Machine-learning estimates, not calculations

At the estimated r²SCAN+rVV10 level, Ni₅Ge₃ (100) [C2] deposited on CaBr₂ (100) [Pnnm] (remark: this method failed a lab check: work of separation) shows a work of separation of 0.77 J/m2. At the estimated r²SCAN+rVV10 level, MnTe (0001) [P6₃/mmc] deposited on UO₂F₂ (0001) [R3̄m] shows a work of separation of 0.35 J/m2.